Machine-learning estimates, not calculations

{"compound": "monoclinic HfO2", "system": "P_O-Sn_Hf pair", "method": "ML-HSE06", "association energy for P_O(-1) + Sn_Hf(0) → P_O–Sn_Hf(-1) [eV]": 0.83}